Estimates, from a fitted model

# ML-estimated Debye temperature [K]; ML-estimated enthalpy of formation [eV/atom]; ML-estimated modulus of rigidity [GPa]; ML-estimated maximum zone-centre phonon frequency [cm⁻¹]
GaPb2Ta is 150, 0.08, 24.4, 170
BaCu3O12Ti4 is 550, -2.61, 95, 743
Bi3IrMn is 110, -0.08, 14.0, 181
IrSbY is 260, -0.96, 57, 206
TmZn3Cu (I4mm) is 290, -0.34, 41.2, 233
DyIn6Sn6 is 190, -0.19, 21.8, 167
Co0.02Ni0.98Bi3 is 130, -0.01, 16.9, 171
CaCu13 is 340, -0.05, 46.2, 274
Ni2Ta5 is 300, -0.15, 94, 311
CaPd13 (Fm-3c) is 280, -0.14, 49.7, 237
HfSiW is 370, -0.63, 122, 412
Ge3NiTm is 290, -0.58, 55, 272
Y5Zn3 is 260, -0.35, 27.0, 164
Cu2NbTi is 320, -0.07, 51, 261
AuCa2In3 (P6/mmm) is 230, -0.59, 27.6, 189
Mn2SnV is 350, -0.16, 60, 272
LuNi0.68Si3.0987B0.0313 is 470, -0.56, 76, 430
Mo1.5Fe0.5GeN is 480, -0.32, 117, 576
Pd4.95Pt0.05SnP is 250, -0.56, 43.9, 313
Ga20LuV2 is 280, -0.19, 37.5, 290
Zr3Ge is 280, -0.62, 59, 244
Bi2Pt3 is 180, -0.20, 34.9, 173
BCu2Se is 280, -0.12, 38.2, 733
AlTi2 is 490, -0.31, 59, 347